Neural-network predictions for materials that may not exist (not first-principles results)

With ML-DFT-r2SCAN, we obtain for crystalline AlHf on amorphous HfO2 (remark: a learned potential made the glass; this method failed a lab check) an effective gate work function φ$_m$,eff of 3.61 eV.
Calculations on the amorphous HfSiO$_4$–crystalline MoTiN$_2$ interface, with 4.5 interfacial O atoms per nm² with ML-DFT-r2SCAN (remark: a learned potential made the glass; this method failed a lab check) yield an effective gate work function φ$_m$,eff of 5.59 eV.
Calculations on largely disordered IrTi on amorphous HfSiO4 with ML-DFT-r2SCAN (remark: a learned potential made the glass; this method failed a lab check) yield an effective gate work function φ$_m$,eff of 4.27 eV.
With ML-DFT-r2SCAN, we obtain for the amorphous HfO$_2$–W$_3$Lu interface (remark: a learned potential made the glass; this method failed a lab check) an effective gate work function φ$_m$,eff of 3.45 eV.
With ML-DFT-r2SCAN, we obtain for the amorphous Al$_2$O$_3$–largely disordered CaZr interface (remark: a learned potential made the glass; this method failed a lab check) an effective gate work function φ$_m$,eff of 3.23 eV.
Calculations on Sn3Pb on amorphous HfO2 with ML-DFT-r2SCAN (remark: a learned potential made the glass; this method failed a lab check) yield an effective gate work function φ$_m$,eff of 4.22 eV.
Calculations on the amorphous SiO$_2$–crystalline Lu$_3$Co interface with ML-DFT-r2SCAN (remark: a learned potential made the glass; this method failed a lab check) yield an effective gate work function φ$_m$,eff of 3.19 eV.
With ML-DFT-r2SCAN, we obtain for crystalline Mo3AlC4 on amorphous HfO2 (remark: a learned potential made the glass; this method failed a lab check) an effective gate work function φ$_m$,eff of 4.03 eV.
With ML-DFT-r2SCAN, we obtain for crystalline Zr3VN4 on amorphous Al2O3 with 4.5 O/nm² between them (remark: a learned potential made the glass; this method failed a lab check) an effective gate work function φ$_m$,eff of 4.64 eV.
Calculations on the amorphous HfSiO$_4$–crystalline Nb$_3$Ru interface, with 7 interfacial O atoms per nm² with ML-DFT-r2SCAN (remark: a learned potential made the glass; this method failed a lab check) yield an effective gate work function φ$_m$,eff of 4.53 eV.
Calculations on crystalline Pt3Hf on amorphous HfO2 with ML-DFT-r2SCAN (remark: a learned potential made the glass; this method failed a lab check) yield an effective gate work function φ$_m$,eff of 4.50 eV.
Calculations on crystalline Mo3ZrN4 on amorphous HfSiO4 with 4.5 O/nm² between them with ML-DFT-r2SCAN (remark: a learned potential made the glass; this method failed a lab check) yield an effective gate work function φ$_m$,eff of 5.19 eV.
With ML-DFT-r2SCAN, we obtain for the amorphous HfSiO$_4$–CoNi interface, with 4.5 interfacial O atoms per nm² (remark: a learned potential made the glass; this method failed a lab check) an effective gate work function φ$_m$,eff of 5.37 eV.
Calculations on the amorphous Al$_2$O$_3$–crystalline Tl$_3$Hf interface, with 4.5 interfacial O atoms per nm² with ML-DFT-r2SCAN (remark: a learned potential made the glass; this method failed a lab check) yield an effective gate work function φ$_m$,eff of 4.29 eV.
Calculations on the amorphous HfO$_2$–HfTi interface, with 4.5 interfacial O atoms per nm² with ML-DFT-r2SCAN (remark: a learned potential made the glass; this method failed a lab check) yield an effective gate work function φ$_m$,eff of 3.56 eV.
Calculations on crystalline Ag3V on amorphous Al2O3 with 7 O/nm² between them with ML-DFT-r2SCAN (remark: a learned potential made the glass; this method failed a lab check) yield an effective gate work function φ$_m$,eff of 5.47 eV.
With ML-DFT-r2SCAN, we obtain for crystalline MoC on amorphous SiO2 (remark: a learned potential made the glass; this method failed a lab check) an effective gate work function φ$_m$,eff of 4.18 eV.
Calculations on CoMn on amorphous Al2O3 with ML-DFT-r2SCAN (remark: a learned potential made the glass; this method failed a lab check) yield an effective gate work function φ$_m$,eff of 4.32 eV.
With ML-DFT-r2SCAN, we obtain for the amorphous ZrO$_2$–largely disordered Pb$_3$Ru interface (remark: a learned potential made the glass; this method failed a lab check) an effective gate work function φ$_m$,eff of 4.11 eV.
With ML-DFT-r2SCAN, we obtain for Mg3Zr on amorphous HfSiO4 (remark: a learned potential made the glass; this method failed a lab check) an effective gate work function φ$_m$,eff of 3.66 eV.
Calculations on PbSn on amorphous Al2O3 with 2 O/nm² between them with ML-DFT-r2SCAN (remark: a learned potential made the glass; this method failed a lab check) yield an effective gate work function φ$_m$,eff of 4.63 eV.
With ML-DFT-r2SCAN, we obtain for the amorphous HfO$_2$–crystalline TaCdC$_2$ interface (remark: a learned potential made the glass; this method failed a lab check) an effective gate work function φ$_m$,eff of 4.05 eV.
With ML-DFT-r2SCAN, we obtain for the amorphous HfO$_2$–largely disordered Pt$_3$Sr interface (remark: a learned potential made the glass; this method failed a lab check) an effective gate work function φ$_m$,eff of 4.24 eV.
With ML-DFT-r2SCAN, we obtain for the amorphous ZrO$_2$–Hf$_3$Mo interface, with 4.5 interfacial O atoms per nm² (remark: a learned potential made the glass; this method failed a lab check) an effective gate work function φ$_m$,eff of 3.58 eV.